{"compound": "glassy tellurium-sulfur (44 at.% Te and 56 at.% S)", "method": "ML-r2SCAN", "remark": "a learned potential made the glass", "static k value": 18.5}
{"compound": "BaZnO2", "space_group": "No. 12", "system": "(110)-oriented surface, from the bulk band edges", "method": "ML-r2SCAN", "valence band maximum below the vacuum level [eV]": 4.04}
{"compound": "YInO3", "space_group": "No. 55", "system": "(110)-oriented surface", "method": "ML-r2SCAN", "surface energy γ [J m-2]": 1.27}
{"compound": "glassy germanium-arsenic-tellurium-sulfur (31 at.% Ge, 20 at.% As, 36 at.% Te and 13 at.% S)", "method": "ML-r2SCAN+rVV10", "remark": "a learned potential made the glass", "formation energy per atom [eV atom⁻¹]": 0.02}